Machine-learning estimates, not calculations

The nearest-neighbour pair of interstitial K and an empty Al lattice site in α-Al2O3 was studied in ML-HSE06 (remark: shallow levels aren't counted), where its ε(0/-1) above the valence band maximum equals 1.49 eV. Within estimated HSE06, K on the Si site paired with a K atom at an interstitial site in alpha-quartz SiO2 [P3221] (remark: shallow levels aren't counted) is found to have a ε(+1/0) − E_V of 0.99 eV. Sc substituting for In next to a single Cl atom replacing P in zinc-blende InP [F-43m] was studied in surrogate HSE06 (remark: shallow levels aren't counted), where its transition level above valence band (+1/0) equals 1.11 eV. A complex of a single Cu interstitial and O at an interstitial site at nearest-neighbour separation in silicon was studied in ML-predicted HSE06 (remark: shallow levels aren't counted), where its transition level above valence band (+1/0) equals 1.07 eV.